Neural-network predictions for materials that may not exist (not first-principles results).

We ran ML-r2SCAN with HSE06's shift on amorphous Si53Mg19Zr15Al13 oxide (remark: a learned potential made the glass; this method failed a lab check) and found that its predicted Tauc gap is 5.84 eV.
We ran ML-r²SCAN on Ba2LaGeN (100) in P4/mmm and found that its work function is 1.88 eV.
When the interface of In0.875Al0.125As with Al0.75Ga0.25As0.25Sb0.75 on a (001) InAs substrate is calculated with ML-HSE06 + spin-orbit coupling (remark: this method failed a lab check), the hole barrier from the first layer into the second is -0.25 eV.
When K2La2O(BO3)2 in P2_1/c is calculated with ML-r²SCAN, the energy of formation is -3.02 eV/atom.
We ran ML-r2SCAN+rVV10 with HSE06 band edges on Fm-3m CeO2(110) on Fm-3m AgCl(100) and found that its valence offset (film less substrate) is -1.54 eV.
We ran ML-r2SCAN+U on Sr2RhAlO6 in Cmmm and found that its predicted band gap is 0.00 eV.
We ran ML-r2SCAN+rVV10 with HSE06 band edges on a C_{Sb} center in GaAlSb2 in P-4m2 (remark: further charges may be stable) and found that its transition level above valence band (0/-1) is 0.02 eV.
We ran ML-r2SCAN+rVV10 on R-3m B6O(10-11) on P63/mmc InSe(0001) (remark: this method failed a lab check) and found that its work of separation is 0.93 J/m².